ML estimates for possibly hypothetical materials (not first-principles results)

Q: What does ML-r2SCAN+rVV10 give for 1L α-In2Se3 (tetrahedral In down) on a Rh (110) electrode?
A: The unrelaxed work of adhesion is 2.82 J/m2.

Task: estimate the ML-r2SCAN+rVV10 result for monolayer InSe on Ti3C2Cl2.
Answer: unrelaxed work of adhesion 0.22 J/m2

Q: What does ML-r2SCAN+rVV10 give for 1L PdS2 on a NiSi2 (111) electrode?
A: The unrelaxed work of adhesion is 1.06 J/m2.

Task: estimate the ML-r2SCAN+rVV10 result for 1L BiOBr on a ZrTe2 electrode.
Answer: unrelaxed work of adhesion 0.21 J/m2

Q: What does ML-r2SCAN+rVV10 give for 1L PtS2 on an Au (111) electrode?
A: The unrelaxed work of adhesion is 0.74 J/m2.

Q: What does ML-r2SCAN+rVV10 give for 1L MoSSe (Se side down) on a Zr (10-10) electrode?
A: The unrelaxed work of adhesion is 2.02 J/m2.

Task: estimate the ML-r2SCAN+rVV10 result for 1L MoSe2 on a VN (100) electrode.
Answer: unrelaxed work of adhesion 0.61 J/m2

Q: What does ML-r2SCAN+rVV10 give for 1L PdSe2 on a Co (10-10) electrode?
A: The unrelaxed work of adhesion is 3.57 J/m2.